Rough figures, taken from calculations and perturbed at random

Within approximate HSE06, a Sc-for-Hf substitution neighboring a Ta-for-Hf substitution in HfO2 (hafnium oxide) (space group Pca21, orthorhombic) (remark: some electrons of Sc_Hf–Ta_Hf(-5) may be the host's own; Sc_Hf–Ta_Hf(-5) may not be converged; some electrons of Sc_Hf–Ta_Hf(-6) may be the host's own; Sc_Hf–Ta_Hf(-6) may not be converged) is found to have a transition level ε(−6/−5) measured from the VBM of 5.94 eV. A B-for-Si substitution neighboring a S-for-C substitution in 4H-silicon carbide was studied in approximate HSE06, where its transition level ε(0/+1) measured from the VBM equals 3.44 eV.